Estimates, from a fitted model

Columns: ML-estimated room-temperature thermal conductivity [W/(m K)]; ML-estimated formation energy [eV/atom]
PrRuSe2O: 1.60 -1.6
RbLa2I7: 0.445 -1.7
AgInSeO: 1.10 -0.8
SI4: 0.85 0.08
Na2ZrSO6: 2.41 -2.5
Ba4Ga5KTe12: 0.61 -1.1
MgGeP2 (I-42d): 21.3 -0.41
KNdO2: 4.03 -2.9
Ca1.4La0.1549Eu0.0047F1.6: 8.1 -3.2
RbAg5Te3: 0.193 -0.34
Ba4Hf3Te10 (Fmmm): 0.51 -1.5
strontium trisulfide: 1.80 -1.3
Sr3InAs3: 1.21 -1.1
Cu3Bi4As: 11.2 0.01
Rb2FeBi2S5: 0.78 -0.78
Ba0.1Cs0.9Fe2Se3 (Cmcm): 1.61 -0.78
TmNiP: 14.3 -1.3
LiBiSeO: 1.07 -1.2
InGeS3: 1.89 -0.61
Ba2RbF5: 1.71 -3.8
La4KAuO8 (Cmmm): 1.64 -3.0
Sn4P1.325Ge1.325: 14.0 -0.05
MoTe0.42Se1.58 (P63/mmc): 18.2 -0.69
LaV3SrCO12: 2.19 -2.7